Output of a DFT surrogate (not first-principles results):

Formula & Symmetry & Method & Remark & Result \\
\hline
interface of SrGeO$_{3}$ with LaGaO$_{3}$, (001) orientation, at the in-plane lattice constant of LaGaO$_{3}$ & - & an ML model of a dielectric-dependent hybrid + SOC & this method failed a lab check & conduction band offset of LaGaO$_{3}$ with respect to SrGeO$_{3}$ 3.34 eV \\
GaAs0.6875Sb0.3125/In0.0625Al0.8125Ga0.125As on GaAs(001) & - & ML-HSE06 + SOC & this method failed a lab check & conduction band offset of In$_{0.0625}$Al$_{0.8125}$Ga$_{0.125}$As with respect to GaAs$_{0.6875}$Sb$_{0.3125}$ 0.10 eV \\
Ag$_{8}$PdCa$_{3}$(11$\bar{2}$0) slab & R3m, rhombohedral & ML-r²SCAN & - & vacuum work function 3.66 eV \\
amorphous Si88Y7La5 oxynitride with 28% N & - & ML-r²SCAN & a learned potential made the glass & predicted electronic gap counting tail states 3.51 eV \\
Sr$_{5}$OSe$_{4}$ & Cmc2$_{1}$, orthorhombic & ML-r2SCAN+rVV10 & - & ε(0) 11.3 \\
Sn$_{3}$Co$_{3}$As$_{4}$ & C2, monoclinic & ML-r2SCAN+rVV10 & - & predicted band-gap energy 0.00 eV \\
Zn$_{2}$Y$_{3}$TbAs$_{4}$ & P6$_{3}$/mmc, hexagonal & ML-r²SCAN & - & E$_{form}$ -1.32 eV per atom \\
Au$_{3}$V & C2/m, monoclinic & ML-r2SCAN, quasi-harmonic to first order & - & r2SCAN-calculated average linear thermal expansivity at room temperature 15.4 10⁻⁶/K \\